Learned estimates of DFT results for possibly hypothetical materials.

According to ML-r2SCAN meta-GGA, Al4Sc4Ti (I4/m, tetragonal) has a min. plasma freq. of 1.83 eV.
At the ML-r2SCAN meta-GGA level, Mg2Cu3Ge (R-3m) shows a min. plasma freq. of 5.57 eV.
At the ML-r2SCAN meta-GGA level, CuSr2Zn5 (Cmcm, orthorhombic) shows a min. plasma freq. of 3.01 eV.
According to ML-r2SCAN meta-GGA, IrCuV2 (Cmme) has a min. plasma freq. of 2.83 eV.
According to ML-r2SCAN meta-GGA, Sc8Pd2Pt (C2/m) has a min. plasma freq. of 1.42 eV.
According to ML-r2SCAN meta-GGA, FeNb4Pt (P3_121, trigonal) has a min. plasma freq. of 2.10 eV.
According to ML-r2SCAN meta-GGA, Ga2Ni2Rh2Sc5W (R3m, rhombohedral) has a min. plasma freq. of 2.21 eV.
According to ML-r2SCAN+rVV10, Cl2CsHg2 (P4/mmm, tetragonal) has a min. plasma freq. of 0.54 eV.
At the ML-r2SCAN meta-GGA level, Au9Sc2Y (R-3m, rhombohedral) shows a min. plasma freq. of 3.93 eV.
According to ML-r2SCAN meta-GGA, KTeY2 (P2_1/c, monoclinic) has a min. plasma freq. of 0.77 eV.
At the ML-r2SCAN meta-GGA level, B12Pu3Si3Sr5Tc3 (P1, triclinic) shows a min. plasma freq. of 0.53 eV.
At the ML-r2SCAN meta-GGA level, Sc2PdTeAl4 (Amm2) shows a min. plasma freq. of 2.28 eV.
At the ML-r2SCAN meta-GGA level, La6Ni2Rh (C2/m, monoclinic) shows a min. plasma freq. of 2.34 eV.
At the ML-r2SCAN meta-GGA level, Os5Pd (Cmmm) shows a min. plasma freq. of 5.23 eV.
At the ML-r2SCAN meta-GGA level, HfMg3Zr (P6_3mc, hexagonal) shows a min. plasma freq. of 2.60 eV.
According to ML-r2SCAN meta-GGA, AgBi6Tb2 (Amm2, orthorhombic) has a min. plasma freq. of 2.25 eV.